Machine-learning estimates, not calculations

formula; method; remark; ideal work of separation [J m⁻²]
P6/mmm YB2(11-20) on Fm-3m CaS(100); ML-estimated r²SCAN+rVV10; this method failed a lab check: work of separation; 0.8
I41/amd Sn(100) on P42/mnm V8N(110); ML-estimated r²SCAN+rVV10; -; 3.32
P63/mmc Tb(0001)/P41212 SiO2(101) junction; ML-estimated r²SCAN+rVV10; this method failed a lab check: work of separation; 3.2
Cmcm Zr3AlN(001)/Pm-3m SrTl(100) junction; ML-estimated r²SCAN+rVV10; -; 2.09
P63/mmc BaAgP(0001)/F-43m GaAs(111)A junction; ML-estimated r²SCAN+rVV10; -; 0.6
P63/mmc Ti3AlC2(0001) on Pm-3m HoHg(111); ML-estimated r²SCAN+rVV10; -; 3.06
Pnnm RuP2(010) on I-42d AgAlTe2(101); ML-estimated r²SCAN+rVV10; -; 0.82
Fm-3m Co(110)/Immm K2PtS2(011) junction; ML-estimated r²SCAN+rVV10; this method failed a lab check: work of separation; 1.27
I4/m Ti4O5(100)/P-4m2 CdZnTe2(001) [zincblende (100)] junction; ML-estimated r²SCAN+rVV10; this method failed a lab check: work of separation; 1.21
P63/mmc Nb2AlC(0001) on Pm-3m Sr3SnO(100); ML-estimated r²SCAN+rVV10; -; 2.34
P-4m2 AlInP2(001) [zincblende (100)]/P4/nmm PrSF(001) junction; ML-estimated r²SCAN+rVV10; -; 0.93
Cmcm NbB(001)/Im-3m Ta(100) junction; ML-estimated r²SCAN+rVV10; -; 4.8